Properties predicted by machine learning for real and hypothetical materials (not simulated directly)

Calculations on neutral v_Mg in LaYMg4Zn9In9 (space group P2/c) (at the Mg-rich extreme) with ML-r²SCAN yield a formation energy of 0.4 eV.
With ML-r²SCAN, we obtain for neutral v_O in sodium strontium ruthenium oxide (Na6Sr7Ru4O22) (space group P4mm) (at the O-rich extreme) a formation energy of 0.4 eV.
With ML-r²SCAN, we obtain for neutral v_S in potassium zirconium sulfide (K4Zr5S12) (space group P-3m1) (at the S-rich extreme) a formation energy of 3.5 eV.
Calculations on neutral v_S in calcium tungsten sulfide (Ca3WS6) (space group P21/c) (at the S-rich extreme) with ML-r²SCAN yield a formation energy of 1.8 eV.
Calculations on neutral v_Ni in lithium nickel silicide (LiNi2Si2) (space group I4/mmm) (at the Ni-rich extreme) with ML-r²SCAN yield a formation energy of 1.5 eV.
With ML-r²SCAN+U, we obtain for neutral v_O in lithium nickel titanium oxide (Li4Ni3Ti5O16) (space group Cm) (at the O-rich extreme) a formation energy of 1.1 eV.
With ML-r²SCAN, we obtain for neutral v_O in sodium palladium oxide (Na2PdO2) (space group Immm) (at the O-rich extreme) a formation energy of 3.3 eV.
With ML-r²SCAN, we obtain for a neutral As vacancy in Ti7SiAs8 (space group Fm-3m) (As-rich) a formation energy of 2.2 eV.
With ML-r²SCAN, we obtain for neutral v_Ni in nickel zirconium sulfide (NiZr3S6) (space group P-31c) (at the Ni-rich extreme) a formation energy of 0.2 eV.
Calculations on neutral Va_S in vanadium disulfide (VS2) (space group P-3m1) (at the S-rich extreme) with ML-r²SCAN+rVV10 yield a formation energy of 1.1 eV.
With ML-r²SCAN, we obtain for neutral v_Ga in strontium gallium oxide (Sr3Ga4O9) (space group Cmm2) (at the Ga-rich extreme) a formation energy of 8.2 eV.
With ML-r²SCAN+rVV10, we obtain for neutral v_Te in lanthanum indium telluride (La3InTe2) (space group Immm) (at the Te-rich extreme) a formation energy of 4.7 eV.